Learned estimates of DFT results (not simulated directly)

[ML-DFT (r2SCAN)] Ti₂Si₂Ni (#155): bulk modulus B = 165 GPa
[ML-DFT (r2SCAN)] La3MgInAu2Al2 (Amm2): bulk modulus B = 67 GPa
[ML-r2SCAN+rVV10] TeW2SeS2 (P21): bulk modulus B = 35 GPa
[ML-DFT (r2SCAN)] Ca₂Al₃Sn (#166): bulk modulus B = 58 GPa
[ML-DFT (r2SCAN)] Ca₂PdCu₃ (#166): bulk modulus B = 82 GPa
[ML-r2SCAN+U] Fe₃Cu₁₂SnTeO₂₂ (#99): bulk modulus B = 171 GPa
[ML-DFT (r2SCAN)] LuSc₃O₆ (#2): bulk modulus B = 173 GPa
[ML-DFT (r2SCAN)] ZrCr₆Ge₆ (#38): bulk modulus B = 93 GPa